Inset: BaF6Se; ML-estimated bulk modulus = 41.5 GPa.
Inset: CeCuNi4; ML-estimated bulk modulus = 148 GPa.
Inset: Ca0.25O3SiSr0.75; ML-estimated bulk modulus = 106 GPa.
Inset: Al3BFeGeO9; ML-estimated bulk modulus = 169 GPa.